Source of all values: a machine-learned model estimating the named method's output, not calculations or measurements. Some random noise has been added.

Applied to interstitial F at the plane of contact between a-Al0.7Ca0.3O1.35 and SiGe3(001) (remark: an idealized interface; a learned potential made the glass), ML-predicted r2SCAN meta-GGA gives the best-site segregation energy as -2.4 eV.
For Al substituting for Si at the interface of Si(100) with an overlayer of a-Lu0.8Ti0.2O1.6 (remark: an idealized interface; a learned potential made the glass), the interfacial segregation energy expected from ML-predicted r2SCAN meta-GGA is -1.1 eV.
Checked the ML-predicted r2SCAN meta-GGA segregation energy (energy change on moving the dopant from inside the semiconductor to its most stable interface site) for an interface between W and Ge(100) containing interstitial Mn (remark: an idealized interface) and got -2.91 eV.
For the B_Ge substitutional defect at an interface site in the YC2 (relaxed from COD 1532420)/Ge(111) stack (remark: an idealized interface), the segregation energy (best interface site versus semiconductor bulk, negative values favour pile-up) at the ML-predicted r2SCAN meta-GGA level of theory is -0.6 eV.
With ML-predicted r2SCAN meta-GGA, the interface segregation energy for ScNi2Ga (relaxed from COD 1523490) on Si(110) with a substitutional Ge atom at the interface (remark: an idealized interface) is -0.08 eV.
What does ML-predicted r2SCAN meta-GGA give for the segregation energy (negative when the best interface site is more stable than a site inside the semiconductor) of Mo3Ga on Si(110) with the Be-on-Si substitution at the interface (remark: an idealized interface)? -2.4 eV.
The ML-predicted r2SCAN meta-GGA number for the best-site segregation energy of Sb occupying one Si site at the plane of contact between PtZn and SiGe(110) (remark: an idealized interface) is -0.8 eV.
The interfacial segregation energy (energy at the preferred interface site, taking the semiconductor interior as zero) that ML-predicted r2SCAN meta-GGA assigns to a single S interstitial at an interface site in the Li/Si(100) stack (remark: an idealized interface) is -5.5 eV.
For an extra H atom between lattice sites at the plane of contact between NiAs2 (relaxed from COD 9012572) and Si(100) (remark: an idealized interface), the segregation energy per dopant atom expected from ML-predicted r2SCAN meta-GGA is -1.1 eV.
In this work, the segregation energy per dopant atom for the Pt2Ge/Ge(111) heterointerface hosting Bi at a site normally held by Ge (remark: an idealized interface) at the ML-predicted r2SCAN meta-GGA level is -1.33 eV.
Our ML-predicted r2SCAN meta-GGA estimate of the best-site segregation energy (interface minus semiconductor interior) for substitutional As at the boundary between Si(100) and a film of ZrW2 (remark: an idealized interface) is -0.56 eV.
Based on ML-predicted r2SCAN meta-GGA, the segregation energy per atom (most stable interface position minus a position inside the semiconductor) for interstitial Ru at the buried interface of HfGe2-covered Ge(100) (remark: an idealized interface) is estimated at -2.74 eV.
ML-predicted r2SCAN meta-GGA | the C_Si substitutional defect at the HfGe/Si(110) interface (remark: an idealized interface) | minimum segregation energy (interface minus semiconductor interior, at the most favourable site) | -1.2 eV
In the ML-predicted r2SCAN meta-GGA description of Li at an interstitial site at the buried interface of ZrSi2-covered Ge(111) (remark: an idealized interface), the dopant segregation energy is -0.7 eV.
For the interface segregation energy (referenced to the dopant inside the semiconductor, negative if the best interface site attracts it) for an interstitial Fe atom at the buried interface of Pd-covered Si(110) (remark: an idealized interface), the ML-predicted r2SCAN meta-GGA value is -2.2 eV.
Note on N at an interstitial site located at the Si(111)/Mo8P5 (relaxed from COD 1527600) boundary (remark: an idealized interface): segregation energy with ML-predicted r2SCAN meta-GGA is -1.84 eV.
